These calculated values have been blurred a little, so none is exact

alpha-Al2O3 (space group R-3c, No. 167), (C_Al–Va_Al) defect complex
functional: approximate HSE
remark: v_Al can rearrange into a lower defect
E_bind (C_Al¹⁺ + Va_Al²⁻ -> (C_Al-Va_Al)¹⁻, isolated defects minus complex): 2.76 eV

HfO2 (space group Pca21), C on O's site next to Mg on Hf's site
functional: approximate HSE
remark: the host may rearrange around C_O(+4)
E_bind (C_O⁴⁺ + Mg_Hf²⁻ -> (C_O-Mg_Hf)²⁺, isolated defects minus complex): 3.28 eV